ML-r2SCAN meta-GGA gives AgNi3 (P4/mmm) a ρ(300 K) of 3.9 micro-ohm cm.

ML-r²SCAN+rVV10 with HSE06 band edges gives R-3m CaCN2(01-12) on P2/c AlTaO4(010) a barrier height for holes going from CaCN2 to AlTaO4 of 1.7 eV.

ML-r2SCAN meta-GGA gives ScRbTe4 (P4/nbm) a bulk elastic modulus of 28 GPa.

ML-r²SCAN+rVV10 with HSE06 band edges gives Ag(001) on MgF2(101) (rutile structure) a Schottky barrier height for electrons of 2.9 eV.

ML-r²SCAN+rVV10 with HSE06 band edges gives Al2SiO5(101) with a Cu(111) overlayer a Schottky barrier height for electrons of 2.9 eV.

ML-r²SCAN+rVV10 predicts that non-crystalline Sb–Te–Se–S (48 at.% Sb, 12 at.% Te, 36 at.% Se and 4 at.% S) (remark: a learned potential made the glass) has a ρ of 5.5 g cm⁻³.

ML-r²SCAN+U gives NiMn5Ti2La2O18 (R-3m) (remark: without LO-TO splitting) an ω_max(Γ) of 764 cm⁻¹.

ML-r2SCAN meta-GGA gives the (20-21) face of Ti5Si3O16 (P3121) a surface energy σ of 1.0 J/m².

ML-r²SCAN+rVV10 predicts that the (001) face of Sr4GePbI4 (C2/m) has a valence band maximum below the vacuum level of 3.8 eV.

ML-DD-RSH-CAM gives O vacancy in LaGaO2S (P4mm) (remark: further charges may be stable) an acceptor ionization energy (0/-) of 3.7 eV.

ML-r2SCAN meta-GGA gives Tl4Os7ThPr22 (Cmc21) a heat of formation of -0.2 eV atom⁻¹.

ML-r²SCAN and r²SCAN+rVV10 gives ZrHf2S6 (C2/m) a static relative permittivity of 30.